Estimates, from a fitted model

# ML-estimated characteristic Debye temperature [K]; ML-estimated melting point [K]; ML-estimated volume per atom [Å³]
RbFeV$_{2}$O$_{7}$ | 360 1250 15.41
HoZn$_{0.95}$Zr$_{0.05}$Ga | 320 1468 20.0
TcAg$_{6}$Hg$_{3}$Br$_{16}$ | 100 593 28.7
Al$_{0.164}$Ge$_{0.832}$Ni$_{2.7036}$Pt$_{0.3004}$ | 390 1374 11.82
SiMo$_{5}$P$_{2}$ | 460 2200 14.14
ZnFeSiHO$_{5}$ | 530 1241 10.07
Fm-3m La6Sn23 | 190 1102 27.6
ScAlFe | 440 1469 16.20
Mo3.6Re1.4Si3 | 400 2213 14.11
Tb$_{2}$PbNb$_{2}$ | 210 1707 23.8
Pd5ZnAs | 290 1377 15.04
I4/mmm LaNi2P1.8Ge0.2 | 410 1788 15.62
Cs6Lu3Fe3Sb2As6 | 160 1289 32.4
TaCo$_{1.96}$Ni$_{0.04}$ | 390 1917 12.77
CaNi$_{2}$Sb$_{2}$ | 250 1412 19.69
In3SeB | 190 784 23.5
LaSn$_{4}$As$_{12}$ | 250 1000 23.7
Nb20.4Co0.1Ge3.8Ru5.7 | 410 2169 16.60
LuAsTa$_{4}$ | 260 2443 18.71
Pnma YbInO$_{3}$ | 420 2299 12.60
P12Se | 270 724 21.9
Mg$_{3}$Hg$_{3}$Au$_{7}$S$_{3}$F$_{27}$ | 180 669 15.55
P-62m Tb0.4Gd0.6PtIn | 200 1834 21.6
Ba$_{0.69}$K$_{0.31}$SbO$_{3}$ | 440 1604 14.81
Eu$_{3}$Lu$_{2}$Cl$_{5}$ | 190 1266 28.1
HfCu2Pt | 260 1643 14.61
CaRu$_{2}$ | 290 1740 17.86
Ru2 Si1 Zn1 | 460 1899 12.98
Mn$_{17}$P$_{2}$C$_{4}$ | 470 1487 10.74
La$_{3}$Pr$_{2}$Fe$_{3}$P$_{8}$ | 340 1766 20.1
LaSiPd$_{3}$ | 240 1504 18.05
CuBe$_{13}$ | 1100 1625 8.35